Estimates, from a fitted model

For each compound: ML-estimated hardness [gigapascals]; ML-estimated Debye temperature [kelvins]; ML-estimated Young's modulus [gigapascals]; ML-estimated volume per atom [Å³]; ML-estimated compression modulus [GPa]
YCo₂C 8.1 411 180 13.51 157
Ti2.66Co2Sn0.34 7.9 424 190 14.21 156
Ti₂CoN 8.3 560 260 11.87 201
Fe₃O 5.9 329 130 11.06 146
Cr₄Sb₃ 4.24 297 110 18.43 72
As₁.₆P₀.₄Se₃ 0.59 174 30 26.1 18.9
AuSbCu 2.43 202 80 18.44 96
Zr2RuC3 16.6 601 350 11.83 247
Pd₀.₁Rh₀.₉ 1.32 440 320 13.89 252
Al₂.₉₂₈₅Co₁.₉₉₉₅Ni₀.₀₅Cu₀.₀₂₂ 10.6 594 230 13.04 155
Pr(GaRu)2 4.97 256 110 18.10 120
ScNi₃B 9.6 434 220 11.33 173
PrFeSn₃ 2.65 233 90 23.0 75
Zr₀.₈₄Y₀.₁₆O₁.₉₂₆ 15.4 548 220 11.90 177
MgB₁.₉₇C₀.₀₃ 17.1 1050 280 9.60 147
Sm₃Zr₃Cu₄Ni₆Sn₇ 5.3 293 130 18.30 105
Nb₀.₁Ta₀.₉ (Im-3m, #229) 1.21 253 180 17.96 195
Rh₀.₉₇₈Fe₀.₀₂₆Pt₀.₀₀₆Ni₀.₀₀₃₉Si₀.₀₀₂₁As (Pnma, #62) 7.0 324 180 15.30 169
WCoC₂ 18.4 533 400 9.51 320
Y0.2Tb0.8H1.88 (Fm-3m) 3.81 405 140 12.12 83
Al₄SnC₄ 8.6 622 230 12.56 151
BPd3.66Pt0.34 4.89 275 150 13.05 199
Cs₆S₄Pt 1.00 130 22 36.6 20.0
ScZn₃ 3.12 371 130 16.45 88